A fitted model's guesses (not first-principles results)

ML-r²SCAN+U+rVV10 predicts that PuFeCl5 (P21/m) has a predicted band gap of 1.53 eV. ML-r²SCAN+rVV10 with HSE06 band edges gives cubic Co₂MnSn(110)/rhombohedral CaSnF₆(011̄2) (remark: this method failed a lab check) an electron barrier of 1.31 eV. an ML model of a learned potential predicts that a-Y-La-Si-O-N (cation ratio Y:La:Si = 39:32:29, N/(N+O) = 0.19) has a density of 5.00 g/cm³. ML-r²SCAN+D4 gives As₂Se₂S (C2/m) a bulk modulus of 24.1 GPa. ML-r²SCAN+rVV10 gives amorphous Sn73Sb14Si13 oxide (remark: a learned potential made the glass) a Young's modulus of 110 GPa. ML-r²SCAN+rVV10 with HSE06 band edges gives cubic PrMg(100)/InSe(0001) (P6₃/mmc) (remark: this method failed a lab check; 4f levels left out) an electron barrier of 0.73 eV. an ML model of the study of adsorption in HSE06+D4 (starting from r²SCAN's structures) predicts that the (01-14) surface of Na2LaAcO2N2H2 (P-3m1) has an adsorption energy of NH3 by HSE06+D4 of -0.83 eV. ML-r²SCAN+rVV10 gives La₂Sc₂Te₃O₃ (P2₁/c) a hole mass of 0.48 m_e. ML-r²SCAN+rVV10 gives Sc(NH₃)(NH₂)F₂ (P2₁/c) a shear modulus of 15.9 GPa. ML-HSE06 with spin-orbit coupling where it matters, over all directions gives Ti₃Be₃Ge₆N₁₄ (P1̄) (carriers: electrons) a mean electron mass of 1.31 m_e. ML-DFT-r2SCAN gives a neutral missing O atom in h-yttrium indate (oxygen chemical potential at its upper limit) a defect formation energy of 4.28 eV. ML-DFT-r2SCAN gives the scandium sesquitelluride(101̄1) surface (R3̄c) (from the bulk band edges) an ionization energy of 5.32 eV.